Calculated results with some random noise added

alpha-Al2O3 [R-3c], Cl on O's site next to interstitial H | approximate HSE06 (remark: a lower state of Cl_O–H_i(+3) may be missing) | equilibrium binding energy at the valence band's top 0.69 eV
monoclinic ZrO2 [P21/c], first-neighbour pair formed by one F atom in an interstitial position and the F_i defect | approximate HSE06 (remark: F_i can rearrange into a lower defect) | binding energy (attraction positive) for F_i(-1) + F_i(-1) → F_i–F_i(-2) 0.12 eV
wurtzite AlN, Mg in place of one Al atom beside B in place of one Al atom | approximate HSE06 | binding energy evaluated at the valence band's top 0.23 eV
m-HfO2, nearest-neighbor pair of Ti on the Hf site and S replacing an O atom | approximate HSE06 | pair binding energy at total charge -2 0.72 eV
zinc-blende GaAs [F-43m], S atom occupying an As site next to Se at an As site | approximate HSE06 (remark: the host may rearrange around S_As–Se_As(0)) | association energy for S_As(+1) + Se_As(+1) + 2 e⁻ → S_As–Se_As(0) 0.2 eV
hexagonal La2O3 [P-3m1], N_O-H_i pair | approximate HSE06 | binding energy with pair and constituents neutral 4.02 eV
silicon, Sb on Si's site next to Sb on Si's site | approximate HSE06 | binding energy of the pair in charge state +1 -0.28 eV
wurtzite GaN, Li at an interstitial site as a nearest neighbour of a single Mg atom replacing Ga | approximate HSE06 | charge-neutral pair binding energy 3.92 eV
C-type Sc2O3, single H interstitial adjacent to one Zr atom in place of a host Sc atom | approximate HSE06 | energy gain upon Zr_Sc(+1) + H_i(+1) → Zr_Sc–H_i(+2) -0.11 eV
β-Si3N4 [P63/m], nearest-neighbour pair of the B_Si substitutional defect and Al substituting for Si | approximate HSE06 | binding energy (positive if they attract) (Al_Si(0) + B_Si(0) → Al_Si–B_Si(0)) 0.62 eV
α-quartz SiO2 [P3221], Al on Si's site next to Al on Si's site | approximate HSE06 | binding energy (positive if they attract) (Fermi level at the conduction band's bottom) -1.45 eV
2H-WSe2 [P63/mmc], O_Se-V_Se complex | approximate HSE06 | energy released by the reaction O_Se(0) + v_Se(-1) → O_Se–v_Se(-1) 0.11 eV